{"compound": "La2O3(110) (Ia-3) with a BaF2(110) (Fm-3m) overlayer", "method": "ML-r2SCAN+rVV10 with HSE06 band edges", "valence band step from La2O3 to BaF2 [eV]": -3.26}
{"compound": "Na2HgO2(101) surface", "space_group": "I4/mmm", "system": "from the bulk band edges", "method": "ML-HSE06", "E_vac − E_VBM [eV]": 4.73}